This document contains no calculations or measurements, only machine-learned estimates of what each named method would give. Some random noise has been added.

Estimated HSE06 | Nb on Y's site next to interstitial F in cubic Y2O3 (Ia-3) | binding energy of the complex for neutral pair from neutral constituents (energy cost of separating the pair) | 4.5 eV
For a defect pair in 1L MoTe2 with Ti substituting for Te next to a single Mn adatom, we find the estimated HSE06 pair binding strength (energy by which the neutral pair lies below its separate neutral constituents) to be 1.38 eV.
The estimated r²SCAN value of the relaxed work of adhesion for a layer of Au(001) on a substrate of Pd2Si(11-21) (Fe2P structure) with an amount of N equivalent to 0.80 ML sandwiched between them (remark: not checked against measurements) is about 0.0 J/m2.
According to estimated r²SCAN, the segregation energy per atom (most stable interface position minus a position inside the semiconductor) for Sn at a site normally held by Ge at the ScGe/Ge(001) interface (remark: an idealized interface) equals about 0.0 eV.
We consider Ag(001) on Ti2N(101) (anti-rutile structure) with H at an areal density of 4.1 nm^-2 trapped beneath the film (remark: not checked against measurements), for which the estimated r²SCAN relaxed adhesion energy (work per area to split the interface, minimized over which surface keeps the impurity) is about 1.3 J/m2.
For the E_b (neutral pair from neutral constituents, positive if bound) of a vanadium dopant on a germanium site adjacent to a chromium dopant on a silicon site in zinc-blende Si0.5Ge0.5 (F-43m, ordered alloy), estimated HSE06 yields 3.0 eV.
Question: For one S atom in place of a host Se atom and Cl on the Se sublattice side by side in 1L WSe2, what is the neutral complex binding energy in estimated HSE06? Answer: 0.96 eV.
When a vacancy of S next to La on Mo's site in 2H-MoS2 (P63/mmc) is treated with estimated HSE06, the binding energy (positive if they attract) (between neutral defects) is about 2.37 eV.
For the work of separation (relaxed separated slabs minus the joined interface, per unit area, with the impurity on its preferred side) for TaN-terminated Ta2N(-12-11) (ε-Fe2N structure) covered first with 7.8e14 atoms/cm² of H and then with Sb(0001) (remark: this method has passed no lab check, and failed one on pairs that react), the estimated r2SCAN+rVV10 value is about 0.9 J/m2.
Our estimated r²SCAN estimate of the interface segregation energy (referenced to the dopant inside the semiconductor, negative if the best interface site attracts it) for interstitial C at the junction of NiGe and Si(111) (remark: an idealized interface) is about -1.2 eV.
